compound & space group & system & functional & remark & result \\
\hline
a-Ge36Sb20Se25Te19 & - & - & ML-r²SCAN & a learned potential made the glass & static dielectric constant 29 \\
HfPd5P (001) & P4/mmm & - & ML-r²SCAN & - & work function 5.4 eV \\
Y2Zn2Sn3Se6S5 (71-1) & C2/c & - & an ML model of the study of adsorption in HSE06 (starting from r²SCAN's structures) & - & adsorption energy of CO by HSE06 -0.4 eV \\
a-Si0.85Y0.15OxNy (N/(N+O) = 0.4) & - & - & ML-r²SCAN & a learned potential made the glass & formation energy -2.2 eV/atom \\
Fe3Ni5Al & Cmmm & - & ML-r²SCAN & - & estimated band gap 0.0 eV \\
ZrSe2 monolayer contacted by VN(100) & - & - & ML-r²SCAN+rVV10 with HSE06 band edges & this method failed a lab check & electron barrier 0.2 eV \\
LaNbO4(010) with a GeAsSe(001) overlayer & - & - & ML-r²SCAN+rVV10 with HSE06 band edges & - & valence offset (film less substrate) 1.6 eV \\
GaPt2S4 (001) & P2/m & from the bulk band edges & ML-HSE & - & ionization potential 5.6 eV \\
Al2Pb(TeO4)2 & P-1 & - & ML-r²SCAN+rVV10 & - & shear modulus 33 GPa \\
Cu4Be & P21/m & - & ML-r²SCAN & - & formation energy 0.0 eV per atom \\
a-Tb2O3 on a GaSb substrate & - & - & ML-r²SCAN with hybrid band edges & a learned potential made the glass; this method failed a lab check; 4f levels left out & electron barrier 1.9 eV \\
NaBa3Zr3PaAs8 & R-3m & - & ML-r²SCAN & - & bulk modulus 64 GPa \\
MgFe6Ge6 (105) & Immm & - & ML-r²SCAN & - & surface energy 1.4 J/m² \\
Mg4VRe2MoPd & P2/m & - & ML-DFT-LDA & - & formation energy -0.1 eV per atom \\
NbO on a diamond(001) substrate & - & - & ML-r²SCAN with HSE06 band edges & this method failed a lab check & electron barrier 4.1 eV \\
GaAs0.875P0.125/Al0.1875Ga0.8125As on AlAs0.4375P0.5625(001) & - & - & ML-HSE06 + spin-orbit coupling & this method failed a lab check & hole barrier from the first layer into the second 0.0 eV \\